SiO2/HfO2 (amorphous, oxide dipole layer with Ca/Po = 75/25) by ML-r²SCAN (remark: a learned potential made the glass; this method failed a lab check; the HfO2 is largely crystalline) => shift in threshold voltage -0.982 V
indium antimonide–a-ZrO1.45N0.36 interface by ML-r2SCAN with hybrid band edges (remark: a learned potential made the glass; this method failed a lab check) => barrier height for electrons going from InSb to Zr1O1.45N0.36 2.25 eV
magnesium selenide (100) on top of nickel oxide (100) by ML-r2SCAN+rVV10 with HSE06 band edges => barrier height for holes going from MgSe to NiO 0.62 eV
Ag2Zn3Al7 (P2/m) by ML-r²SCAN => shear modulus G 31.0 GPa
zinc aluminate (001) (spinel type)–molybdenum(110) interface by ML-r2SCAN+rVV10 with HSE06 band edges => n-type SBH 2.20 eV
Al0.5Si0.45Sr0.05O1.551N0.099 glass by ML-r²SCAN (remark: a learned potential made the glass) => ΔE_form -2.90 eV per atom
NbSb (P63/mmc) by ML-r²SCAN => room-temperature resistivity 36.9 uOhm cm
ZnAl4O7 (C2/c) by ML-r²SCAN => isotopically pure average lattice thermal conductivity at 300 K (r2SCAN, BTE) 5.6 W/m·K
Cu2CdSiTe2Se2 (Fmm2), substitutional fluorine impurity at the selenium site, in the growth that favours it most by ML-r2SCAN+rVV10 with HSE06 band edges (remark: further charges may be stable) => formation energy with the Fermi level at midgap 1.69 eV
AcScO3 (R-3c) by ML-r2SCAN+U => mean linear CTE at 300 K 8.2 ppm/K
Ru3Si(100) surface (P4/mmm) by ML-r²SCAN => surface energy γ 2.70 J m⁻²
Ga-ended Ti2GaC(0001) (211 MAX type)–molybdenum(110) interface by ML-r2SCAN+rVV10 (remark: this method failed a lab check) => reversible work per unit area to separate the interface into two free surfaces 4.25 J m⁻²
VOBr(001) surface (P21/m) by ML-r2SCAN+rVV10 => ionization potential 5.80 eV
BeCdSi2As4(010) surface (Pc) by an ML model of the study of adsorption in HSE06 (starting from r2SCAN's structures) => DFT-HSE06 adsorption energy of atomic hydrogen -0.09 eV
Zn0.875Mg0.125S0.9375Te0.0625/Al0.5Ga0.5P heterojunction grown on GaP(001) by ML-HSE06 with spin–orbit coupling (remark: this method failed a lab check) => barrier height for electrons going from Zn0.875Mg0.125S0.9375Te0.0625 to Al0.5Ga0.5P -0.14 eV
indium(001) contact to 1L-ZrSe2 by ML-r2SCAN+rVV10 => ideal work of separation (unrelaxed) 0.50 J m⁻²
ThCu2P2(10-11) on top of hexagonal molybdenum ditelluride (0001) by ML-r2SCAN+rVV10 with HSE06 band edges => barrier height for holes going from ThCu2P2 to MoTe2 0.83 eV
monolayer SnSe on Pt(111) by ML-r2SCAN+rVV10 => ideal work of separation (unrelaxed) 1.91 J m⁻²
Sn3SiO8 (I-42m) by an ML model of a calculation of effective masses (r2SCAN on HSE06's structure, without spin-orbit coupling) => average hole effective mass 3.6 m_0
Na4GeO4 (P-1), substitutional fluorine impurity at the oxygen site by ML-r2SCAN with HSE06 band edges (remark: further charges may be stable) => trap level E_t − E_v (+1/0) 3.63 eV
gallium nitride (000-1)/vanadium interface by ML-r2SCAN with HSE06 band edges (remark: this method failed a lab check) => n-type SBH 0.65 eV
Li5Cd4Ga2VS12 (P-4) by ML-r²SCAN => formation energy from the elements -1.06 eV per atom
Er on c-BN(001) by ML-r²SCAN => interface energy per unit area 0.73 J m⁻²
Cu4Tl4Si7P12Se4 (P1) by ML-HSE => estimated band-gap energy 1.13 eV
VGa6Rh2 (C2/m) by ML-r²SCAN => formation energy from the elements -0.37 eV per atom
Au2MnAsTe2(010) surface (P21/c) by ML-r2SCAN+rVV10 => surface energy γ 0.39 J m⁻²
Ge26Se68S6 glass (at.%) by an ML model of a learned potential => volumetric mass density 3.76 g cm⁻³
La9Mg4Al3HgTe23 (Cmc21) by ML-r2SCAN, quasi-harmonic to first order => mean linear thermal expansion coefficient at 300 K from r2SCAN 11.8 ppm/K
Al0.125Ga0.875As0.125P0.875/Al0.375Ga0.625P0.5Sb0.5 on GaAs(001) by ML-HSE06 with spin–orbit coupling (remark: this method failed a lab check) => barrier height for electrons going from Al0.125Ga0.875As0.125P0.875 to Al0.375Ga0.625P0.5Sb0.5 0.14 eV
Ni12Co3Ge (P4/mmm) by ML-r²SCAN => Drude plasma energy ħΩ_p 4.63 eV
Zr0.58Mg0.42O0.486N0.729 glass by ML-r2SCAN+rVV10 (remark: a learned potential made the glass) => modulus of elasticity 137 GPa
Si0.81Al0.19O1.339N0.378 glass by ML-r²SCAN (remark: a learned potential made the glass) => estimated energy gap including band tails 4.02 eV